Provenance: each value below was estimated by a machine-learned model emulating the named method, and none was calculated or measured. Some random noise has been added.

In ML-predicted HSE06, the pair stabilization energy (energy saved by combining two neutral defects into a neutral complex) associated with ML WSe2 with substitutional Sr on the W site sitting right next to a single Ru adatom is about 1.9 eV.
In ML-predicted HSE06, the binding energy of the complex (isolated defects minus complex) for neutral pair from neutral constituents associated with a defect pair of As on the Se site and Cl on the Se site in zinc monoselenide is about 2.14 eV.
Next is a cluster of two As and two B substituted next to a vacancy in silicon, where ML-predicted HSE06 puts the cluster binding energy (isolated neutral vacancy and dopants minus the neutral cluster) at about 4.6 eV.
At the ML-predicted r²SCAN level, the relaxed film-substrate work of separation for a film of Pt (111) on SnO2 (110) with H at a dose of 3.1e14 cm^-2 at the interface (remark: not checked against measurements) is 0.8 J/m2.
Within the ML-predicted r²SCAN+rVV10 approximation, the interfacial work of separation (both surfaces relaxed, impurity retained by the one that binds it more strongly) for the Al3Sc (111)-on-TiSi (001) interface carrying 0.60 ML of O (remark: this method has passed no lab check, and failed one on pairs that react) takes the value about 0.8 J/m2.
The pair binding energy (positive means attraction) for neutral pair from neutral constituents for Sb on Zr's site next to Ti on Si's site in ZrSiO4 (I41/amd), according to ML-predicted HSE06, is about 0.6 eV.
When the K (110)/B-terminated Ta2B (001) interface with 10.5 atoms/nm² of Ti (remark: not checked against measurements) is treated with ML-predicted r²SCAN, the relaxed separation work (lower of the values for leaving the impurity on the film or on the substrate) is 0.5 J/m2.
The binding energy of the complex (neutral defects, positive if bound) obtained with ML-predicted HSE06 for Co_{Ge}–N_{i} in germanium (Ge) is 1.66 eV.
Next is a pair made of an aluminum interstitial defect and a platinum interstitial defect (Alᵢ–Ptᵢ) in fluorite calcium fluoride, where ML-predicted HSE06 puts the binding energy (positive if they attract) (between neutral defects) at 1.7 eV.
The ML-predicted HSE06 data give the binding energy Eb for neutral defects (positive means attraction) for a P_{O}-H_{i} pair in α-quartz germanium dioxide (P3121) as 2.7 eV.
Applied to the Li–Mn complex (Li_Ge–Mn_Ge) in diamond-cubic Ge, ML-predicted HSE06 gives the binding energy E_b (neutral defects, > 0 is attractive) as 1.3 eV.
Applied to O at an interstitial site at the interface between CoSi and Ge (001) (remark: an idealized interface), ML-predicted r²SCAN gives the interface segregation energy (referenced to the dopant inside the semiconductor, negative if the best interface site attracts it) as -1.43 eV.
ML-predicted HSE06 predicts the binding energy (isolated defects minus complex) for neutral pair from neutral constituents for the Mn_i-O_i associate in 2H-tungsten diselenide (P63/mmc, No. 194) to be 1.1 eV.
Note that the ML-predicted HSE06 pair binding energy (neutral defects, positive = bound) for a nearest-neighbor Sb_Sn–Si_O pair in α-SnO (P4/nmm) is 1.1 eV.
